Machine-learning estimates for possibly hypothetical materials (not calculations).

Na2PdS2 (space group Immm), neutral S vacancy / ML-r2SCAN / net magnetic moment of the vacancy supercell relative to the pristine supercell: -0.002 μ_B
cubic InHf7N8 (space group Fm-3m), neutral N vacancy (V_N) / ML-r2SCAN / net magnetic moment of the vacancy supercell relative to the pristine supercell: -0.004 μ_B
monoclinic Ag2CdS2 (space group P21/c), neutral Ag vacancy (V_Ag) / ML-r²SCAN+rVV10 / net magnetic moment of the vacancy supercell relative to the pristine supercell: -0.002 μ_B
orthorhombic Sc3AlN (space group Cmcm), neutral N vacancy (V_N) / ML-r2SCAN / net magnetic moment of the vacancy supercell relative to the pristine supercell: 0.013 μ_B
tetragonal Na2TiN2 (space group I41/acd), neutral N vacancy (V_N) / ML-r2SCAN / net magnetic moment of the vacancy supercell relative to the pristine supercell: 0.980 μ_B
orthorhombic Hg4SnSe6 (space group C222), neutral Se vacancy (V_Se) / ML-r²SCAN+rVV10 / net magnetic moment of the vacancy supercell relative to the pristine supercell: 0.000 μ_B
monoclinic CdSb4Se7 (space group C2/m), neutral Sb vacancy (V_Sb) / ML-r²SCAN+rVV10 / net magnetic moment of the vacancy supercell relative to the pristine supercell: 0.000 μ_B
AgMnAlTe3 (space group Cm), neutral Ag vacancy / ML-r2SCAN / net magnetic moment of the vacancy supercell relative to the pristine supercell: 0.007 μ_B
Zr2MoC3 (space group P-3m1), neutral C vacancy / ML-r2SCAN / net magnetic moment of the vacancy supercell relative to the pristine supercell: 0.006 μ_B
hexagonal Co2ZrN (space group P63/mmc), neutral N vacancy (V_N) / ML-r2SCAN / net magnetic moment of the vacancy supercell relative to the pristine supercell: 0.201 μ_B
tetragonal BaAuCo3 (space group I4mm), neutral Au vacancy (V_Au) / ML-r2SCAN / net magnetic moment of the vacancy supercell relative to the pristine supercell: 0.485 μ_B
monoclinic Tl2ZrSe3 (space group P21/m), neutral Se vacancy (V_Se) / ML-r²SCAN+rVV10 / net magnetic moment of the vacancy supercell relative to the pristine supercell: 0.000 μ_B
orthorhombic Li2BaO2 (space group Immm), neutral O vacancy (V_O) / ML-r²SCAN+U / net magnetic moment of the vacancy supercell relative to the pristine supercell: 0.003 μ_B
Pd5Ir4 (space group I4/mmm), neutral Pd vacancy / ML-r2SCAN / net magnetic moment of the vacancy supercell relative to the pristine supercell: 0.004 μ_B
Ba3Al22N24 (space group P21/m), neutral N vacancy / ML-r2SCAN / net magnetic moment of the vacancy supercell relative to the pristine supercell: 0.922 μ_B
triclinic FeSb2SiO6 (space group P-1), neutral O vacancy (V_O) / ML-r²SCAN+U / net magnetic moment of the vacancy supercell relative to the pristine supercell: -0.003 μ_B